A fitted model's guesses for real and hypothetical materials.

Compound; Symmetry; Case; Functional; Surface energy [J/m^2]
orthorhombic potassium tetraselenotungstate(0 1 0) surface; Pnma, #62; -; ML-r2SCAN+rVV10; 0.24
orthorhombic AgBi5V4O18(1 2 0) surface; Pmc21, #26; -; ML-r²SCAN; 0.55
BiCAlO5; Pbam; (110) surface; ML-r2SCAN+U; 0.68
FNbN2; Imm2; (013) surface; ML-r²SCAN; 0.44
ZrFe2GeC; Cmcm; (131) surface; ML-r²SCAN; 1.76
InAl15Si8Se8; C2; (110) surface; ML-r²SCAN; 0.74
Ca2ReO4; I4/m; (110) surface; ML-r²SCAN; 0.88
rhombohedral Ge3Mo2O12(01-12) surface; R-3c, #167; -; ML-r²SCAN; 0.61
trigonal AsGa3Se5(0001) surface; P3m1, #156; -; ML-r2SCAN+rVV10; 0.14
spinel Y2MgTe4(3 1 1) surface; -; -; ML-r2SCAN+rVV10; 0.64
trigonal Cs3Ca2CdCl9(10-16) surface; P-3m1, #164; -; ML-r2SCAN+rVV10; 0.38
orthorhombic CdAlSbSe(1 1 2) surface; I212121, #24; -; ML-r²SCAN; 0.47